# Values estimated by a neural network for possibly hypothetical materials

With ML-HSE06, we obtain for the (20-3) surface of Bi2InS4Cl (C2/m) (from the bulk band edges) an E_vac − E_VBM of 7.06 eV.
With ML-r2SCAN, we obtain for indium-boron glass (67 at.% In and 33 at.% B) (remark: a learned potential made the glass; the modulus is about 15% above a fully relaxed glass's) an E of 50.6 GPa.
With ML-r2SCAN+rVV10, we obtain for amorphous W92N8 at 2.272 g/cm³ (remark: a learned potential made the glass) a ΔE_form of 0.49 eV per atom.
Calculations on the Pb(111)/NaTaO3(010) (orthorhombic perovskite structure) interface with ML-r2SCAN+rVV10 (remark: this method failed a lab check) yield a work of separation of 0.37 J m⁻².
Calculations on amorphous Sc45La44As11 oxide with ML-r2SCAN (remark: a learned potential made the glass) yield a predicted band gap including tail states of 3.80 eV.
With ML-PBEsol with spin–orbit coupling, we obtain for AlCMo2 (P6_3/mmc) a room-temperature resistivity of 23.6 μΩ-cm.
With ML-r2SCAN+rVV10, we obtain for amorphous Lu87Te13 oxynitride with 20% N (remark: a learned potential made the glass) an E of 108 GPa.
With ML-DD-r2SCANH with spin-orbit coupling, we obtain for Li2Ca4TeSe2O9 (C2/c) a predicted E_gap of 4.67 eV.
Calculations on substitutional Li on the Cd site in CdSSe4Zn4 (Imm2) (in the growth limit that most favours this defect) with ML-r2SCAN with HSE06 band edges (remark: further charges may be stable) yield a defect formation enthalpy with the Fermi energy at midgap of -0.06 eV.
With ML-r2SCAN, we obtain for the PtMn/a-HfSiO4 interface (remark: a learned potential made the glass; this method failed a lab check) a metal gate effective work function of 4.88 eV.
Calculations on Ba5O21Si8 (C2/c) with ML-r2SCAN+U yield a shear elastic modulus of 32.4 GPa.
With ML-r2SCAN with HSE06's shift, we obtain for Ta17.3Si14.1O63.1N5.5 glass (remark: a learned potential made the glass; this method failed a lab check) a predicted E_g (Tauc) of 4.41 eV.